These calculated values have been blurred a little, so none is exact.

We report the approximate HSE06 metastable Ec − ε(2-/3-) for the silicon-lanthanum pair (Si(Hf)–La(Hf)) in monoclinic hafnia (remark: some electrons of La_Hf–Si_Hf(-3) may be the host's own) as about 0.3 eV.
For Bi substituting for Ge at the interface between GaAs and the Ge(001) substrate (1.55×10¹⁴ per cm²), approximate HSE06 gives the substitutional impurity energy in the bulk of the germanium, referenced to the principal interfacial site as about 0.10 eV.
The approximate r2SCAN+rVV10 with HSE06 band edges result for the conduction-band edge of CuInS2 above that of Y2MoO6 of I-42d CuInS2(103) on C2/c Y2MoO6(110) is -0.41 eV.
Note on Hf on In's site next to interstitial O in bixbyite In2O3 (Ia-3): pair binding energy for n-type limit, EF = Ec (energy cost of separating the pair) with approximate HSE06 is 1.64 eV.
Going by approximate r2SCAN, the maximum E_saddle among steps that move the dopant for vacancy-mediated chromium diffusion on the tantalum sublattice in rock-salt tantalum carbide (No. 225) (remark: The lowest form has the vacancy as far from the guest as the definition allows, so they may repel, and be kept together only by the definition) should be about 3.54 eV.
Next is B on Si's site next to interstitial Cu in α-quartz SiO2 (P3221), where approximate r2SCAN puts the ε(+/0) − Ev at about 1.82 eV.
The entry for beryllium diffusing interstitially in germanium (q=+2) records the approximate HSE06 3D migration energy barrier Em as about 0.5 eV.
Going by approximate r2SCAN (VASP, on a learned potential's structure, cutoff ev: 450, mesh ang: 32, semicore: True), the E_seg per defect for the Ru Σ7(0001) twist grain boundary with O at interstitial site 1 and S substituted at the loose site should be about -1.65 eV.
Modelling the indium-indium pair (In(Cd)–In(Cd)) in cadmium telluride with approximate HSE06, one finds that the ε(2+/0) − Ev is about 1.1 eV.
Question: For the B-on-Si defect in atomic layer 5 (site 2, next to 4 Si atoms) of the Si/amorphous Ti0.50Si0.50 junction, sample 5, what is the energy change on segregation from the bulk in approximate HSE06+SOC? Answer: about -0.90 eV.
